Approximate values from a learned model for known or invented materials (not first-principles results).

With ML-r2SCAN+U, we obtain for CaPbF4 (space group #140) an electron density-of-states effective mass of 0.85 m_0.
With ML-r2SCAN+rVV10, we obtain for C3H9B3I9N3Si3 (space group #161) an electron density-of-states effective mass of 1.46 m_0.
Calculations on C26H39Cl2N2O4Sc (space group #5) with ML-r2SCAN+rVV10 yield an electron density-of-states effective mass of 12.3 m_0.
Calculations on RaMn3(CO3)4 (space group I-4m2) with ML-r2SCAN+U yield an electron density-of-states effective mass of 1.38 m_0.
Calculations on Cs3InO3 (space group #2) with ML-DFT-r2SCAN yield an electron density-of-states effective mass of 0.39 m_0.
Calculations on La3BeAlTe7 (space group P63) with ML-r2SCAN+rVV10 yield an electron density-of-states effective mass of 1.59 m_0.
Calculations on C8H8AgF3N4O3S (space group P-1) with ML-r2SCAN+rVV10 yield an electron density-of-states effective mass of 7.2 m_0.
Calculations on CsBe2TlF8 (space group C2/m) with ML-DFT-r2SCAN yield an electron density-of-states effective mass of 1.56 m_0.
Calculations on Na7O2ICl2 (space group #5) with ML-DFT-r2SCAN yield an electron density-of-states effective mass of 0.39 m_0.
Calculations on Cs2GeCl4 (space group #62) with ML-r2SCAN+rVV10 yield an electron density-of-states effective mass of 1.99 m_0.
With ML-r2SCAN+rVV10, we obtain for Cs2RbScCl6 (space group Fm-3m) an electron density-of-states effective mass of 13.0 m_0.
Calculations on HgXe7I8F56 (space group C2/m) with ML-r2SCAN+rVV10 yield an electron density-of-states effective mass of 4.7 m_0.
With ML-DFT-r2SCAN, we obtain for rubidium hexafluoroplatinate(IV) (space group #164) an electron density-of-states effective mass of 11.6 m_0.
Calculations on Cs2RbV3Hg6Br24 (space group P-1) with ML-r2SCAN+rVV10 yield an electron density-of-states effective mass of 7.7 m_0.
Calculations on Sn2SrUS6 (space group #146) with ML-r2SCAN+rVV10 yield an electron density-of-states effective mass of 20.1 m_0.
Calculations on Na4Ce2U2Se3S9 (space group #225) with ML-r2SCAN+rVV10 yield an electron density-of-states effective mass of 17.6 m_0.
With ML-r2SCAN+rVV10, we obtain for C15H19BrO5 (space group P-1) an electron density-of-states effective mass of 8.1 m_0.
Calculations on K2BaPaSe4 (space group #10) with ML-r2SCAN+rVV10 yield an electron density-of-states effective mass of 5.7 m_0.
With ML-DFT-r2SCAN, we obtain for NaNO3 (space group R3m) an electron density-of-states effective mass of 3.8 m_0.
Calculations on Li2CrBr4 (space group #12) with ML-r2SCAN+U+rVV10 yield an electron density-of-states effective mass of 4.6 m_0.
Calculations on Tl6BrClO2 (space group #160) with ML-r2SCAN+rVV10 yield an electron density-of-states effective mass of 0.90 m_0.
With ML-r2SCAN+U, we obtain for NiTiVO6 (space group #102) an electron density-of-states effective mass of 6.8 m_0.
Calculations on BTGS (space group #1) with ML-DFT-r2SCAN yield an electron density-of-states effective mass of 0.60 m_0.
With ML-r2SCAN+rVV10, we obtain for BaCuScTe2Se (space group #63) an electron density-of-states effective mass of 0.67 m_0.
Calculations on NaCd2Zn2P3 (space group #166) with ML-DFT-r2SCAN yield an electron density-of-states effective mass of 0.143 m_0.
Calculations on MgSi(BO3)2 (space group R-3) with ML-DFT-r2SCAN yield an electron density-of-states effective mass of 2.32 m_0.
With ML-r2SCAN+U, we obtain for LiGe2MoO6 (space group #15) an electron density-of-states effective mass of 0.45 m_0.
With ML-r2SCAN+rVV10, we obtain for Sr4Mg4SiSnAs8 (space group #11) an electron density-of-states effective mass of 0.57 m_0.
Calculations on C6H5NO7PbSe (space group #2) with ML-r2SCAN+rVV10 yield an electron density-of-states effective mass of 7.0 m_0.
With ML-r2SCAN+rVV10, we obtain for NbP4IrS14 (space group Pmn21) an electron density-of-states effective mass of 5.9 m_0.
Calculations on YAg3B2S6 (space group P-1) with ML-DFT-r2SCAN yield an electron density-of-states effective mass of 1.68 m_0.
Calculations on AlMnH3 (space group #194) with ML-r2SCAN+U yield an electron density-of-states effective mass of 1.33 m_0.